# Learned estimates of DFT results for possibly hypothetical materials (not first-principles results)

Calculations on KVOF₃ (#1) with ML-r2SCAN+U and HSE06 yield an ε(0) of 7.2.
With ML-r²SCAN, we obtain for Zr₂Au₃Ga (#69) a Drude plasma frequency of 4.26 eV.
Calculations on Ca2Sr6Ti5Re3O24 (P4/mmm) with ML-r2SCAN+U yield an estimated band gap Eg of 0.27 eV.
With ML-HSE, we obtain for TlSrPS₄ (#62) an electronic contribution to the dielectric constant of 4.84.
Calculations on the Sr₄GeP₃(201) surface (#65) with ML-r2SCAN+rVV10 yield a WF of 3.13 eV.
With ML-r²SCAN, we obtain for ZrAg₃Ge (#12) a formation energy per atom of -0.15 eV per atom.
Calculations on the β-Al₀.₂₅In₀.₂₅Ga₁.₅O₃/β-(Al₀.₇₅Ga₀.₂₅)₂O₃ heterojunction on β-Al₀.₂₅In₀.₂₅Ga₁.₅O₃(010) with an ML model of a dielectric-dependent hybrid with spin–orbit coupling (remark: this method failed a lab check) yield a conduction-band offset (β-Al₁.₅Ga₀.₅O₃ minus β-Al₀.₂₅In₀.₂₅Ga₁.₅O₃) of 1.41 eV.
Calculations on SrScAlO₄ (#4) with ML-r²SCAN yield an ε(0) of 12.3.